At the ML-r²SCAN+rVV10 level, TlFrVS3 (space group C2/m, #12) (at 300 K) shows a Λ_median of heat-carrying phonons of 6 nm.
According to ML-r2SCAN, CuGeAsSe (space group R3m, #160) (at 300 K) has a Λ_median of heat-carrying phonons of 136 nm.
According to ML-r2SCAN, In2TeSe2 (space group I41md, #109) (at 300 K) has a Λ_median of heat-carrying phonons of 45 nm.
According to ML-r²SCAN+rVV10, InBr3 (space group C2/m) (at 300 K) has a Λ_median of heat-carrying phonons of 19 nm.
At the ML-r²SCAN+U level, AgCeO2 (space group P21/c) (at 300 K) shows a Λ_median of heat-carrying phonons of 11 nm.
According to ML-r2SCAN, PbBi2O4 (space group C2, #5) (at 300 K) has a Λ_median of heat-carrying phonons of 10 nm.
According to ML-r²SCAN+U, Co2VO3(PO4) (space group Cm) (at 300 K) has a Λ_median of heat-carrying phonons of 15 nm.
According to ML-r²SCAN+U, Ba2Ca2Ho2MnO8 (space group P3, #143) (at 300 K) has a Λ_median of heat-carrying phonons of 18 nm.